These calculated values have been blurred a little, so none is exact

crystal  symmetry  system  theory  remark  result
WS2  -  diffusing Mo interstitials in the 0 charge state, bulk 2H  approximate HSE06  r2SCAN's barrier changed by -0.24 eV from the smaller supercell to the larger, so it may not be converged in the cell's size; In r2SCAN, at the lowest form or the saddle, the supercell's whole layers have slid past each other by 0.3 Å, which one atom in a real crystal can't cause, so the real barrier may differ  migration barrier (within the (0 0 1) plane) 0.32 eV
CoSi2  Fm-3m  B in interstitial configuration, fluorite-type  approximate r2SCAN  The final single points moved r2SCAN's barrier by -0.30 eV, so it depends on the k-points, or on which electronic state a run finds; In r2SCAN a form with the displaced host atom further from the guest, or the host further rearranged, lies up to 0.7 eV below the lowest compact form  migration enthalpy (in all three dimensions) 1.86 eV
zinc-blende BAs  -  N on interstitial sites carrying total charge -1  approximate HSE06  -  migration barrier (in all three dimensions) 1.61 eV
zinc-blende GaAs  -  Be on Ga moving with a neighbouring V_Ga carrying total charge -4  approximate r2SCAN  The guest and the vacancy have formal charges of one sign, so they may repel, and be kept together only by the definition  hopping barrier for long-range diffusion (in all three dimensions) 2.16 eV